Surrogate-model predictions

| crystal | method | remark | ideal work of separation [J/m^2] |
|---|---|---|---|
| TiSb₂(112)/body-centered cubic W(110) interface | ML-predicted r²SCAN+rVV10 | - | 3.35 |
| LuS(100)/Pb₂ZrTiO₆(110) [perovskite (100)] interface | ML-predicted r²SCAN+rVV10 | this method failed a lab check: work of separation | 1.56 |